Surrogate-model predictions

orthorhombic Cs₂Se₃(010) with a cubic AuZn(110) overlayer by ML-r²SCAN+rVV10 (remark: this method failed a lab check: work of separation) → work of separation per unit area 0.52 J m⁻²
hexagonal MoSe₂(0001) with a trigonal Ge₂Sb₂Te₅(0001) overlayer by ML-r²SCAN+rVV10 → work of separation per unit area 0.27 J m⁻²
rutile RuO₂(100) with a cubic LaTe(100) overlayer by ML-r²SCAN+rVV10 → work of separation per unit area 2.93 J m⁻²
scheelite-type SrZnF₄(001) with a hexagonal Be(0001) overlayer by ML-r²SCAN+rVV10 (remark: this method failed a lab check: work of separation) → work of separation per unit area 0.72 J m⁻²
orthorhombic W₂C(111) with a L12 Ni₃Si(100) overlayer by ML-r²SCAN+rVV10 → work of separation per unit area 5.1 J m⁻²
hexagonal BeO(0001)A with a rutile RuO₂(101) overlayer by ML-r²SCAN+rVV10 (remark: this method failed a lab check: work of separation) → work of separation per unit area 2.79 J m⁻²
NiAl(110)/GeO₂(0001) (quartz structure) stack by ML-r²SCAN+rVV10 (remark: this method failed a lab check: a work of adhesion's change between two substrates) → interface separation energy 0.46 J m⁻²
fcc Ag(111) with a bcc Ta(110) overlayer by ML-r²SCAN+rVV10 → work of separation per unit area 3.11 J m⁻²
Cd(0001)/YAlO₃(001) (orthorhombic perovskite type) stack by ML-r²SCAN+rVV10 (remark: this method failed a lab check: a work of adhesion's change between two substrates) → interface separation energy 0.63 J m⁻²
tetragonal CoPt(001) with a hexagonal AuSn(101̄0) overlayer by ML-r²SCAN+rVV10 → work of separation per unit area 2.73 J m⁻²
orthorhombic TiSi(110) with a MAX-phase V₂GaC(101̄0) overlayer by ML-r²SCAN+rVV10 → work of separation per unit area 2.09 J m⁻²
P63/mmc Os(10-10) on I4/mmm Na2HgO2(110) by ML-r²SCAN+rVV10 (remark: this method failed a lab check: work of separation) → work of separation per unit area 2.11 J m⁻²
cubic DyH₂(110) with a fcc Al(100) overlayer by ML-r²SCAN+rVV10 → work of separation per unit area 1.28 J m⁻²
cubic Sc₂O₃(100) with a cubic BaS(100) overlayer by ML-r²SCAN+rVV10 → work of separation per unit area 1.21 J m⁻²
R-3m Bi(01-12) on R-3c Ti2O3(01-12) by ML-r²SCAN+rVV10 → work of separation per unit area 0.82 J m⁻²
I4/mmm Rb2HgO2(001) on P21/c NdS2(010) by ML-r²SCAN+rVV10 → work of separation per unit area 0.57 J m⁻²
hexagonal TiB₂(0001) with a fcc Ag(110) overlayer by ML-r²SCAN+rVV10 → work of separation per unit area 3.29 J m⁻²
SiC(100) [F4̄3m] with a cubic VH₂(110) overlayer by ML-r²SCAN+rVV10 (remark: this method failed a lab check: work of separation) → work of separation per unit area 3.9 J m⁻²
orthorhombic Ru₂Si(010) with a trigonal Sb₂Te(0001) overlayer by ML-r²SCAN+rVV10 → work of separation per unit area 1.64 J m⁻²
orthorhombic AlO₂H(100) with a hexagonal Ru(101̄0) overlayer by ML-r²SCAN+rVV10 (remark: this method failed a lab check: work of separation) → work of separation per unit area 1.01 J m⁻²
cubic CsPbF₃(100) with a β-In₂S₃(001) overlayer by ML-r²SCAN+rVV10 → work of separation per unit area 0.56 J m⁻²
cubic Rb₂SnCl₆(100) with a rhombohedral MgCN₂(011̄2) overlayer by ML-r²SCAN+rVV10 → work of separation per unit area 0.25 J m⁻²
bcc Mo(110) with a cubic Nb₃Ge(100) overlayer by ML-r²SCAN+rVV10 → work of separation per unit area 4.48 J m⁻²
Fd-3m La2Hf2O7(110) on F-43m ScPdSb(110) by ML-r²SCAN+rVV10 → work of separation per unit area 1.01 J m⁻²